At the ML-r2SCAN+rVV10 with HSE06 band edges level, monoclinic ZnAs2(100) contacted by cubic Nb3Sn(111) (remark: this method failed a lab check) shows an electron Schottky barrier of 0.55 eV.
At the ML-r2SCAN+rVV10 level, Ce(001) on RuB2(110) (ruthenium diboride structure) (remark: this method failed a lab check) shows a separation work of 3.87 J/m2.
At the ML-r2SCAN+rVV10 level, monoclinic ZnWO4(110)/brownmillerite-type Ca2Al2O5(010) (remark: this method failed a lab check) shows an ideal work of separation (W_sep) of 1.71 J/m2.
At the ML-r2SCAN level, amorphous Ti70Si19Sr11 oxynitride with 15% N (remark: a learned potential made the glass) shows a predicted energy gap including band tails of 2.42 eV.
At the ML-r2SCAN level, Nd2Ag2SbAs2Au (C2) shows a resistivity ρ at 300 K of 59 micro-ohm cm.
At the ML-r2SCAN level, Ti3Zn4Al2 (C2/m) shows a predicted band gap E_g of 0.00 eV.
At the ML-r2SCAN+rVV10 level, non-crystalline SnO2-Ga2O3-In2O3-WO3 (18.8 mol% Ga2O3, 15.4 mol% In2O3 and 5.4 mol% WO3, balance SnO2) (remark: a learned potential made the glass) shows a Young modulus of 119 GPa.
According to ML-PBEsol, LaFe2Si2 (I4/mmm) has a resistivity ρ at 300 K of 30.8 micro-ohm cm.
According to ML-HSE06 + spin-orbit coupling, the AlAsSb (Sb content 12.5%)/AlP heterojunction, coherently strained to (001)-oriented GaAs (remark: this method failed a lab check) has a valence-band offset (AlAs0.875Sb0.125 minus AlP) of 0.67 eV.
At the ML-r2SCAN level, BeS (F-43m) (temperature: 300) shows an average LTC at 300 K excluding isotope scattering, from r2SCAN Boltzmann transport calculations of 178 W/m-K.
According to ML-r2SCAN+rVV10, ZnAl2O4(001) with a Li(110) overlayer (remark: this method failed a lab check) has a separation work of 1.35 J/m2.
At the ML-r2SCAN level, the Sr_Li–Li_Sr double antisite in LiSr4B3N6 (Im-3m) (charge: 0) shows an energy required to interchange two atoms on nearby lattice sites of 1.87 eV.